We used a machine-learned model to estimate what the named method would give for every value below; these are not calculations or measurements. Some random noise has been added.

The estimated r2SCAN functional places the segregation energy per atom (most stable interface position minus a position inside the semiconductor) for a single Ta interstitial placed at the NbNi3 (relaxed from COD 1522733)-on-Si(001) interface (remark: an idealized interface) at -2.5 eV.
This section concerns S substituting for Si at the interface that Si(111) forms with Y (hcp) (remark: an idealized interface), whose segregation energy in estimated r2SCAN is about -5.13 eV.
If you need the minimum segregation energy (interface minus semiconductor interior, at the most favourable site) for the Zn_i defect at the interface between CoSi and Ge(111) (remark: an idealized interface), estimated r2SCAN gives -1.8 eV.
The estimated r2SCAN prediction for the interface segregation energy (lowest-energy interface site minus semiconductor bulk site) of one Ta atom in an interstitial position where Ni2B (relaxed from COD 1511265) meets Si(111) (remark: an idealized interface) is -2.07 eV.
With exchange and correlation described by estimated r2SCAN, the segregation energy (final minus initial energy as the dopant leaves the semiconductor interior for the best interface site) for a single S interstitial at the amorphous TiO2/Si(001) interface (remark: an idealized interface; a learned potential made the glass) is -2.5 eV.
Note that the estimated r2SCAN segregation energy (minimum dopant energy over interface sites minus its energy within the semiconductor) for one B atom in place of a host Ge atom at the plane of contact between Pt and Ge(110) (remark: an idealized interface) is -0.64 eV.
The estimated r2SCAN bulk-to-interface transfer energy (dopant energy at the best interface site minus that in the semiconductor) for amorphous Al2Si2O7 on Ge(001) with the Be_Ge substitutional defect at the interface (remark: an idealized interface; a learned potential made the glass) is about -3.1 eV.
